1. ordered YAs0.25P0.75 (space group P1, No. 1): ML-r²SCAN average linear thermal expansion coefficient at 300 K 9.5 ppm/K
2. Ru(0001) contact to monolayer WSSe (Se side down): ML-r²SCAN+rVV10 rigid work of separation 1.27 J/m2
3. hexagonal Mo2GaC(0001) grown on hexagonal Zn(0001): ML-r²SCAN+rVV10 (remark: this method failed a lab check) ideal work of separation (W_sep) 3.50 J/m2
4. Mn3O2F6 (space group P-1): ML-r²SCAN+U estimated bandgap 0.29 eV
5. La3As2O2N5 (space group I4/mmm, No. 139): ML-HSE estimated bandgap 1.32 eV
6. non-crystalline Y28Mg19B53 (at.%): ML-r²SCAN (remark: a learned potential made the glass) formation energy -0.23 eV atom⁻¹
7. PdNa2C2 (space group P-3m1, No. 164), at T = 300 K: ML-r²SCAN lattice thermal conductivity κ_l in the absence of isotopic disorder 7.0 W/mK
8. Pd2Bi (space group P63/mmc), (10-12) surface: ML-r²SCAN+rVV10 work function Φ 4.40 eV
9. CrC4 (space group R3c, No. 161): ML-r²SCAN room-temperature resistivity 51 μΩ·cm
10. NbAu2 on a 4H-SiC(000-1) substrate: ML-r²SCAN with HSE06 band edges (remark: this method failed a lab check) electron barrier height 1.54 eV
11. Sr0.5Pb0.5SnO3/Ba0.5Sr0.5ZrO3 heterojunction, coherently strained to (001)-oriented BaHf0.25Ti0.75O3: an ML model of a dielectric-dependent hybrid with spin–orbit coupling (remark: this method failed a lab check) valence band discontinuity ΔE_v (positive if higher in Sr0.5Pb0.5SnO3) 0.89 eV
12. Sr6As23Cd (space group Fm-3m): ML-r²SCAN, quasi-harmonic to first order mean linear thermal expansion coefficient at 300 K from r2SCAN 17.6 ppm/K
13. non-crystalline (SiO2)0.883(Ta2O5)0.117: ML-HSE (remark: a learned potential made the glass) estimated E_gap (incl. tail states) 5.49 eV
14. Mo7Mg3O24 (space group P21, No. 4): ML-r²SCAN+U shear modulus of elasticity 20.0 GPa
15. Lu3Hf/a-ZrO2 stack: ML-r²SCAN (remark: a learned potential made the glass; this method failed a lab check) effective work function (EWF) 3.59 eV
16. film of orthorhombic AuSn4(001) on rhombohedral Sb2Te3(0001), fit 2: ML-r²SCAN+rVV10 with HSE06 band edges (remark: this method failed a lab check) electron barrier height -0.22 eV
17. non-crystalline Si14Te28S58 (at.%): ML-r²SCAN+D3 (remark: a learned potential made the glass) estimated E_g (without band tails) 1.51 eV
18. bilayer NbFeSe5: ML-r²SCAN+rVV10 (remark: this method failed a lab check) work of adhesion (W_ad) 0.361 J/m2
19. Cu, dilute Y solute: ML-r²SCAN solution energy referenced to the solute's elemental chemical potential 1.07 eV
20. NaAlH4 (space group I41/a), (001) surface: ML-r²SCAN surface energy per unit area 0.22 J/m2
21. In3Mn4Eu2 (space group R-3m, No. 166): ML-r²SCAN Drude plasma energy ħΩ_p 1.94 eV
22. In2MgSiAs4 (space group I-42m, No. 121), hydrogen interstitial defect (H_i), at the chemical potential limit most favorable to the defect: ML-r²SCAN with HSE06 band edges (remark: further charges may be stable) E_form (E_F at midgap) 1.58 eV
23. CuPdBeGe (space group P4/nmm): ML-r²SCAN bulk modulus B_0 145 GPa
24. CdCuAgSiTe4 (space group I-4, No. 82), cadmium-site lithium (Li_Cd): ML-HSE (remark: further charges may be stable) (−/0) CTL above the VBM 0.05 eV